Sr2BiO4 (space group P1), point defect V_Bi, in the growth that favours it most / ML-r²SCAN with HSE06 band edges (remark: further charges may be stable) / defect formation energy at mid-gap: 1.0 eV
Mg2ZnTe3 (space group Cc), point defect Au_Zn, in the growth that favours it most / ML-r²SCAN+rVV10 with HSE06 band edges (remark: further charges may be stable) / defect formation energy at mid-gap: 0.5 eV
orthorhombic Ru2Si3, point defect Ba_Si, in the growth that favours it most / ML-r²SCAN with HSE06 band edges (remark: further charges may be stable) / defect formation energy at mid-gap: 5.5 eV
Mg2HgZnS4 (space group I-42m), Hg on Zn's site, in the growth that favours it most / ML-r²SCAN with HSE06 band edges (remark: further charges may be stable) / defect formation energy at mid-gap: 0.1 eV
Ca3Ge2O7 (space group P21/c), point defect Zn_Ca / an ML model of the study of a defect (r²SCAN, against HSE06's band edges) (remark: further charges may be stable) / defect formation energy E_f (EF at midgap, most favorable chemical potentials): 0.6 eV
YSb3S6 (space group P21/m), point defect Y_S, in the growth that favours it most / ML-r²SCAN+rVV10 with HSE06 band edges (remark: further charges may be stable) / defect formation energy at mid-gap: 2.7 eV
MgS (space group F-43m), Li on Mg's site, in the growth that favours it most / ML-r²SCAN with HSE06 band edges (remark: further charges may be stable) / defect formation energy at mid-gap: 0.3 eV
Cd4TeS3 (space group P-43m), point defect Te_i, in the growth that favours it most / ML-r²SCAN+rVV10 with HSE06 band edges (remark: further charges may be stable) / defect formation energy at mid-gap: 2.0 eV